# Estimates from a network trained on simulations for known or invented materials (not simulated directly)

crystal & symmetry & functional & interband ε2 (2 eV) \\
\hline
orthorhombic Ba$_{6}$SrMg$_{5}$ & Immm & ML-r²SCAN & 9.3 \\
orthorhombic YMg$_{5}$Pd & Cmcm & ML-r²SCAN & 16.0 \\
orthorhombic La$_{2}$AuSi & Amm2 & ML-r²SCAN & 18.1 \\
tetragonal La$_{2}$AgAu$_{4}$Sb$_{3}$ & P-4m2 & ML-r²SCAN & 22.0 \\
Tb2Ni2Al & Immm & ML-r²SCAN & 18.6 \\
monoclinic Sc$_{3}$Si$_{7}$P$_{4}$ & C2/m & ML-r²SCAN & 17.6 \\
tetragonal Te$_{2}$WZn & P4/mmm & ML-r²SCAN & 10.4 \\
monoclinic Pd$_{15}$In$_{4}$Sn & Cm & ML-r²SCAN & 21.5 \\
monoclinic Y$_{24}$HfTe$_{14}$Au$_{9}$S$_{3}$ & Pm & ML-r²SCAN & 7.6 \\
cubic Sr$_{2}$YGeO$_{6}$ & Fm-3m & ML-r²SCAN & 0.200 \\
monoclinic Ag$_{5}$SiTe$_{6}$ & C2/m & ML-r2SCAN+rVV10 & 6.51 \\
trigonal MgV$_{8}$W$_{3}$ & P3m1 & ML-r²SCAN & 31.6 \\
tetragonal Bi$_{2}$AuO$_{5}$ & P4/ncc & ML-r²SCAN & 1.70 \\
tetragonal ordered YIr$_{2}$Ge$_{0.5}$Si$_{1.5}$ & P-4m2 & ML-r²SCAN & 15.9 \\
tetragonal ZnZrSb & P4/nmm & ML-r2SCAN+rVV10 & 16.8 \\
Sr3Pt2Al7 & R-3m & ML-r²SCAN & 14.9 \\